Estimated by a model fitted to DFT

| compound | method | remark | ideal work of separation (W_sep) [J m⁻²] |
|---|---|---|---|
| tetragonal YSi2 (101) on a rhombohedral RbHoSe2 (10-14) substrate | ML-estimated r2SCAN+rVV10 | this method failed a lab check: work of separation | 0.8 |
| high-temperature hexagonal BaAl2O4 (0001) on a tetragonal SnO (001) substrate | ML-estimated r2SCAN+rVV10 | - | 0.4 |
| tetragonal Ti4O5 (001) on a cubic ZrRu (100) substrate | ML-estimated r2SCAN+rVV10 | - | 3.5 |
| P63/mmc Cr2AlC(0001) on I4/mmm La2BiO2(101) | ML-estimated r2SCAN+rVV10 | - | 2.2 |